These calculated values have been blurred a little, so none is exact.

Estimated (+5/+3) charge transition level above the VBM for a defect pair of Si substituting for Al and C substituting for O in α-Al2O3 (remark: C_O–Si_Al(+5) has rearranged away from the named sites; C_O–Si_Al(+5) may not be converged; the host may rearrange around C_O–Si_Al(+5)) (approximate r²SCAN): 0.28 eV.
For reference, the approximate r2SCAN (VASP, relaxed) segregation energy E_seg from the bulk for the Ga-doped a-Ti0.50Si0.50/Si contact (wide-cell sample 3, dopant on Si site 3 in plane 5, with 4 Si neighbors) is about -0.39 eV.
If approximate HSE06 (Ansatz, on a learned potential's structure, mesh ang: 24) is used for the Ir Σ11(113) grain boundary with Si substituted at the tight site, the resulting mean segregation energy ΔE_seg per point defect is about 0.16 eV.
Question: For a defect pair of a missing Sb atom and Zn substituting for Ga in GaSb (remark: v_Sb can rearrange into a lower defect), what is the binding energy Eb for Zn_Ga′ + v_Sb^• → (Zn_Ga-v_Sb)^× (positive means attraction) in approximate HSE06? Answer: 0.51 eV.
Next is Li on Ga's site next to Si on Ga's site in wurtzite GaN (P63mc), where approximate HSE06 puts the binding energy Eb for neutral defects (positive means attraction) at about 3.14 eV.
At the approximate r2SCAN with HSE06 band edges level, the n-type SBH for a ScP/AlN(10-10) Schottky junction (remark: this method failed its lab check) is 1.4 eV.
Modelling a defect pair of In substituting for Hf and Al substituting for Hf in monoclinic HfO2 (remark: the host may rearrange around Al_Hf–In_Hf(+1); a lower state of Al_Hf–In_Hf(+1) may be missing; the host may rearrange around Al_Hf–In_Hf(0)) with approximate HSE06, one finds that the (+1/0) charge transition level below the CBM is 5.01 eV.
Approximate HSE06 predicts the (-1/-2) charge transition level above the VBM for a defect pair of a missing B atom and C substituting for N in c-BN (remark: C_N–v_B can rearrange into a lower defect) to be about 3.00 eV.
For a ZrGa2/InGaAs2(110) Schottky junction (remark: this method failed its lab check), we find the approximate r2SCAN with HSE06 band edges p-type SBH to be 0.85 eV.
Q: What is the approximate r2SCAN+rVV10 with HSE06 band edges VBO (BaTiO3 − Nd2O2Se) for the orthorhombic BaTiO3(100)/trigonal Nd2O2Se(01-11) interface (remark: 4f levels left out)? A: about -1.91 eV.
For substitutional N on the Ge site at the GaAs/Ge(001) interface (incorporated dose: 1.55x10^14 at/cm2), approximate r²SCAN gives the E_seg (from bulk Ge) as about -0.43 eV.
When a defect pair of Sr substituting for Hf and Nb substituting for Hf in monoclinic HfO2 is treated with approximate r²SCAN, the metastable (0/-1) charge transition level above the VBM is -0.3 eV.
This section concerns an interfacial Sb_Ge or Sb_Si defect in the Si0.75Ge0.25/Si(001) heterostructure (incorporated dose: 1.69x10^14 at/cm2) (remark: the alloy is an ordered stand-in), whose energy at the substitutional site in the second Si atomic layer relative to the main interface site in approximate HSE06 is about 0.0 eV.
This section concerns 1L-MoSe2/1L-ZrS2 (remark: this method failed a lab check: barrier for holes), whose VBO (ZrS2 − MoSe2) in approximate r2SCAN+rVV10 with HSE06 band edges is about -1.6 eV.
The approximate r2SCAN+rVV10 with HSE06 band edges number for the VBO (PbI2 − PtS2) of PtS2 on PbI2 (remark: this method failed a lab check: barrier for holes) is about 0.05 eV.
